Learned estimates of DFT results for known or invented materials (not simulated directly):

a-SiLaAlON (30.5 at.% Si, 3.2 at.% La, 1.4 at.% Al, 59.1 at.% O and 5.8 at.% N) by ML-DFT (r2SCAN) (remark: a learned potential made the glass) -> predicted band gap including tail states 3.83 eV